Estimates for ideal, clean interfaces

| compound | theory | remark | work of separation W_sep [J/m^2] |
|---|---|---|---|
| Ca(001) on ZnO(10−10) (wurtzite structure) | estimated r²SCAN+rVV10 | this method failed a lab check: a work of adhesion's change between two substrates | 1.9 |
| P4₂/mnm TaO₂(110) grown on Im3̄m Li(100) | estimated r²SCAN+rVV10 | - | 1.9 |
| I-42d CuGaS2(110) on Pbcn Rh2S3(010) | estimated r²SCAN+rVV10 | - | 0.7 |
| P4132 Mo3Al2C(110) on Pm-3m FeNi3(110) | estimated r²SCAN+rVV10 | - | 4.4 |
| Fd-3m YPt2(111) on R-3m PdCoO2(0001) | estimated r²SCAN+rVV10 | - | 5.1 |
| I4/mcm Co2B(101) on I-43d Y2C3(110) | estimated r²SCAN+rVV10 | - | 2.9 |
| Al(001)/Al-terminated 211 MAX-structured V₂AlC(0001) interface | estimated r²SCAN+rVV10 | this method has passed no lab check, and failed one on pairs that react | 2.3 |
| P6₃/mmc WSe₂(0001) grown on Pmc2₁ InGaN₂(010) [wurtzite (10-10)] | estimated r²SCAN+rVV10 | - | 0.7 |
| P3̄m1 AgScSe₂(101̄2) grown on Pnma YCuS₂(100) | estimated r²SCAN+rVV10 | - | 0.8 |
| Fd3̄m PrMg₂(111) grown on P6₃/mmc Lu(0001) | estimated r²SCAN+rVV10 | - | 2.2 |
| P4/nmm TaMoN(001) on Cm B4C(010) | estimated r²SCAN+rVV10 | this method failed a lab check: work of separation | 2.1 |
| Pm3̄m PdCu₃(100) grown on P2₁/m V₂O₅(001) | estimated r²SCAN+rVV10 | this method failed a lab check: work of separation | 1.3 |
| P3₁21 Te(101̄0) grown on Fm3̄m MgS(100) | estimated r²SCAN+rVV10 | - | 0.3 |
| Pm3̄m Ni₃Si(110) grown on I4/mmm Bi₂O₂Se(103) | estimated r²SCAN+rVV10 | this method failed a lab check: work of separation | 2.1 |
| P63/mmc Cr2AlC(0001) on Fm-3m PbF2(111) | estimated r²SCAN+rVV10 | this method failed a lab check: work of separation | 1.3 |
| I4/mcm Ni₂B(211) grown on R3̄ SbI₃(101̄1) | estimated r²SCAN+rVV10 | this method failed a lab check: work of separation | 1.6 |
| I4/mmm WSi₂(101) grown on P2₁/m MoTe₂(001) | estimated r²SCAN+rVV10 | - | 0.6 |
| Cmcm CaAg(010) grown on P3̄m1 Co₂AlSi₂(0001) | estimated r²SCAN+rVV10 | - | 1.9 |
| Pa3̄ RuTe₂(110) grown on P4₂/mnm NiF₂(110) | estimated r²SCAN+rVV10 | - | 0.6 |
| P3̄m1 SrMg₂As₂(0001) grown on R3̄ YI₃(0001) | estimated r²SCAN+rVV10 | - | 0.3 |
| Cmcm ZrSi₂(021) grown on Pm3̄m VIr₃(110) | estimated r²SCAN+rVV10 | - | 4.7 |
| P63/mmc BN(0001) on P-3m1 CaMg2As2(0001) | estimated r²SCAN+rVV10 | - | 0.4 |
| I4/mmm TaNi₂(110) grown on R3̄m Sr₂NI(101̄4) | estimated r²SCAN+rVV10 | this method failed a lab check: work of separation | 1.5 |
| Cmcm TiSi₂(001) grown on Pnnm CrB₄(100) | estimated r²SCAN+rVV10 | - | 3.9 |
| I4/mcm Cr5B3(001) on R-3m NaLuS2(10-14) | estimated r²SCAN+rVV10 | this method failed a lab check: work of separation | 2.1 |
| R3̄c Ga₂O₃(0001) grown on P3̄c1 Mg₄Nb₂O₉(0001) | estimated r²SCAN+rVV10 | - | 2.2 |
| Fd3̄m LaRh₂(110) grown on P6₃/mmc Ti₂AlC(0001) | estimated r²SCAN+rVV10 | - | 4.2 |
| Im3̄m Li(100) grown on Pm3̄m LuMg(111) | estimated r²SCAN+rVV10 | - | 1.5 |
| Fm3̄m Cu(100) grown on P4₂/mnm ZnF₂(110) | estimated r²SCAN+rVV10 | this method failed a lab check: work of separation | 0.8 |
| Pm-3m KHgF3(110) on P-3m1 SrMg2N2(0001) | estimated r²SCAN+rVV10 | - | 1.8 |
| Fd3̄m LaMg₂(110) grown on Im3̄m V(100) | estimated r²SCAN+rVV10 | - | 2.5 |
| I4/mmm TiAl₃(112) grown on Cm AlGa₃N₄(010) [wurtzite (11-20)] | estimated r²SCAN+rVV10 | this method failed a lab check: work of separation | 2.6 |